Estimates for ideal, clean interfaces

RuO2(110) on top of TiC(100); surrogate r2SCAN+rVV10; work per unit area to separate the interface into two free surfaces: 2.66 J m⁻²
TiW(100) [bcc (100)] on top of CaTe(100); surrogate r2SCAN+rVV10 (remark: this method failed a lab check: work of separation); work per unit area to separate the interface into two free surfaces: 1.36 J m⁻²
Al(100) on top of Ba2ZrO4(001); surrogate r2SCAN+rVV10 (remark: this method failed a lab check: work of separation); work per unit area to separate the interface into two free surfaces: 0.97 J m⁻²
V3B2(110) on top of Au(110); surrogate r2SCAN+rVV10; work per unit area to separate the interface into two free surfaces: 4.41 J m⁻²
Bi2TeO5(100) on top of KF(100); surrogate r2SCAN+rVV10; work per unit area to separate the interface into two free surfaces: 0.44 J m⁻²
Y2C(0001) on top of CoSi(111); surrogate r2SCAN+rVV10; work per unit area to separate the interface into two free surfaces: 3.78 J m⁻²
Nb(100) on top of TiTe2(0001); surrogate r2SCAN+rVV10; work per unit area to separate the interface into two free surfaces: 2.14 J m⁻²
R-3m RbLaO2(0001) on 6H SiC(0001)B; surrogate r2SCAN+rVV10; work per unit area to separate the interface into two free surfaces: 0.89 J m⁻²
CoAl(110) on top of V(110); surrogate r2SCAN+rVV10; work per unit area to separate the interface into two free surfaces: 4.74 J m⁻²
PaAs2(001) on top of ZrSiS(001); surrogate r2SCAN+rVV10; work per unit area to separate the interface into two free surfaces: 0.44 J m⁻²
RuO2(101) on top of Ti5Se4(110); surrogate r2SCAN+rVV10; work per unit area to separate the interface into two free surfaces: 2.41 J m⁻²
BP(110) on top of SiC2N4(110); surrogate r2SCAN+rVV10; work per unit area to separate the interface into two free surfaces: 0.72 J m⁻²
GaS(0001) on top of Cu2ZnSiS4(010); surrogate r2SCAN+rVV10; work per unit area to separate the interface into two free surfaces: 0.31 J m⁻²
In(110) on top of ScAl3(110); surrogate r2SCAN+rVV10; work per unit area to separate the interface into two free surfaces: 1.84 J m⁻²
hexagonal GaN(10-10) on top of RbLaO2(10-14); surrogate r2SCAN+rVV10; work per unit area to separate the interface into two free surfaces: 0.96 J m⁻²
P-3m1 Ta2C(01-11) on I-4 ZnGa2Se4(100); surrogate r2SCAN+rVV10 (remark: this method failed a lab check: work of separation); work per unit area to separate the interface into two free surfaces: 1.42 J m⁻²
P63/mmc CrSb(0001) on Fm-3m ThP(100); surrogate r2SCAN+rVV10; work per unit area to separate the interface into two free surfaces: 1.67 J m⁻²
ScRh3(100) on top of Ag(110); surrogate r2SCAN+rVV10; work per unit area to separate the interface into two free surfaces: 3.14 J m⁻²
Pt(100) on top of LaCuO3(01-12); surrogate r2SCAN+rVV10; work per unit area to separate the interface into two free surfaces: 3.1 J m⁻²
LaH2(111) on top of CdCN2(01-12); surrogate r2SCAN+rVV10 (remark: this method failed a lab check: work of separation); work per unit area to separate the interface into two free surfaces: 1.2 J m⁻²
Nb5Se4(110) on top of CuInO2(11-20); surrogate r2SCAN+rVV10 (remark: this method failed a lab check: work of separation); work per unit area to separate the interface into two free surfaces: 1.1 J m⁻²
P-6m2 MoC(10-10) on Pm-3m FeNi3(100); surrogate r2SCAN+rVV10; work per unit area to separate the interface into two free surfaces: 5.55 J m⁻²
Pt3Si(11-1) on top of SnNb2O6(100); surrogate r2SCAN+rVV10 (remark: this method failed a lab check: work of separation); work per unit area to separate the interface into two free surfaces: 1.25 J m⁻²
BaAg5(11-21) on top of Tm(0001); surrogate r2SCAN+rVV10; work per unit area to separate the interface into two free surfaces: 2.26 J m⁻²
Pm-3m LuPd(100) on Pm-3m Cu3Au(100); surrogate r2SCAN+rVV10; work per unit area to separate the interface into two free surfaces: 3.29 J m⁻²
Rh(100) on top of BaSiN2(010); surrogate r2SCAN+rVV10 (remark: this method failed a lab check: work of separation); work per unit area to separate the interface into two free surfaces: 0.97 J m⁻²
NaH(100) on top of RbCaF3(100); surrogate r2SCAN+rVV10; work per unit area to separate the interface into two free surfaces: 0.4 J m⁻²
ScPt3(111) on top of PrH2(111); surrogate r2SCAN+rVV10; work per unit area to separate the interface into two free surfaces: 2.69 J m⁻²
Cr3C2(101) on top of TbTe(100); surrogate r2SCAN+rVV10; work per unit area to separate the interface into two free surfaces: 2.18 J m⁻²
P21/m ZrTe3(001) on Fd-3m ZrW2(100); surrogate r2SCAN+rVV10; work per unit area to separate the interface into two free surfaces: 2.44 J m⁻²
Ca(111) on top of CaZrO3(001); surrogate r2SCAN+rVV10 (remark: this method failed a lab check: a work of adhesion's change between two substrates); reversible work per unit area to separate the interface into two free surfaces: 1.14 J m⁻²
Nb(100) on top of TaSe3(10-1); surrogate r2SCAN+rVV10; work per unit area to separate the interface into two free surfaces: 2.68 J m⁻²